Estimated by a model fitted to DFT

Compound	Method	Remark	Result
hexagonal Ti2AlN(0001) on hexagonal Ti3Al(20-21)	surrogate r²SCAN+rVV10	-	ideal work of separation (W_sep) 4.6 J/m^2
Cmmm Nb5B6(010) on I41/amd YPO4(100)	surrogate r²SCAN+rVV10	this method failed a lab check: work of separation	ideal work of separation (W_sep) 1.4 J/m^2
Li(110)–YB-terminated aluminium diboride-structured YB2(11−21) interface	surrogate r²SCAN+rVV10	this method has passed no lab check, and failed one on pairs that react	separation work 1.8 J/m^2
orthorhombic YGe(001) on cubic AgBr(110)	surrogate r²SCAN+rVV10	this method failed a lab check: work of separation	ideal work of separation (W_sep) 1.5 J/m^2
cubic CoSi(100) on rhombohedral SnSb2Te4(0001)	surrogate r²SCAN+rVV10	this method failed a lab check: work of separation	ideal work of separation (W_sep) 0.9 J/m^2
cubic SrHg(111) on trigonal MgCl2(0001)	surrogate r²SCAN+rVV10	this method failed a lab check: work of separation	ideal work of separation (W_sep) 0.3 J/m^2
cubic TiRu(100) on trigonal MgCl2(0001)	surrogate r²SCAN+rVV10	this method failed a lab check: work of separation	ideal work of separation (W_sep) 0.5 J/m^2
trigonal CaMg2Sb2(0001) on monoclinic Nb2O5(100)	surrogate r²SCAN+rVV10	-	ideal work of separation (W_sep) 0.9 J/m^2
P-3m1 Co2AlSi2(01-11) on Cmcm HfSi2(021)	surrogate r²SCAN+rVV10	-	ideal work of separation (W_sep) 2.6 J/m^2
CuZn(110) on Li2SiO3(100) (lithium metasilicate structure)	surrogate r²SCAN+rVV10	this method failed a lab check: a work of adhesion's change between two substrates	separation work 0.5 J/m^2
C2/m Ni3Sn4(001) on P4/mmm CuAu(101)	surrogate r²SCAN+rVV10	-	ideal work of separation (W_sep) 2.2 J/m^2
Pm-3n Mo3Si(110) on Fm-3m Co(110)	surrogate r²SCAN+rVV10	-	ideal work of separation (W_sep) 5 J/m^2